| formula | symmetry | system | theory | result |
|---|---|---|---|---|
| GeSb2Se4 | R-3m, #166 | (10-17) surface plane | ML-r2SCAN+rVV10 | tensile surface stress averaged over directions 0.0 N/m |
| Na3SbO3 | I-43m, #217 | - | ML-DFT-r2SCAN | largest longitudinal e 0.0 C/m² |
| LiSbOS | Pca2_1, #29 | - | ML-r2SCAN+rVV10 shifted to the HSE06 gap | birefringence at 589 nm 0.6 |
| SmMn3AlPd7Au | C2 | - | ML-DFT-r2SCAN | rms Fermi velocity 4.4 ×10⁵ m/s |
| LaRh2Ge2 | P4/nmm, #129 | - | ML-DFT-r2SCAN | Debye temperature 291 K |
| Mg5Ge2SeO7F2 | I222, #23 | - | ML-DFT-r2SCAN | isochoric specific heat at 298 K 0.65 J/(g K) |
| Zn8Ca3MnTe12 | P1 | - | ML-r2SCAN+rVV10 | cohesive energy 3.0 eV/atom |
| BiTe2Zr2Ta3S10 | Cm, #8 | - | ML-DFT-r2SCAN | Young's modulus 43 GPa |
| NbRhPdAl | I-4m2 | - | ML-DFT-r2SCAN | longitudinal sound speed 5.7 km/s |
| Ca2CrO4Cl | Pbcm, #57 | - | ML-r2SCAN+U | gap slope with pressure -2 meV/GPa |
| Cu2Au8In | C2/m, #12 | - | ML-DFT-r2SCAN | reflectance (450 nm) 51 % |
| SiS | Cmc21 | at 300 K | ML-r2SCAN+rVV10 | frequency below which heat is carried (90%) 269 cm-1 |